ML estimates for real and hypothetical materials (not first-principles results):

ML-BEEF-vdW, on RPBE's structures gives the (131) surface of V₂B₃ (vanadium boride) in Cmcm an E_ads(H) from BEEF-vdW of -0.51 eV.
an ML model of the study of adsorption in HSE06 (starting from r2SCAN's structures) predicts that the (10-14) gallium orthoborate surface in R-3c has an E_ads of NH₃ (HSE06) of -1.33 eV.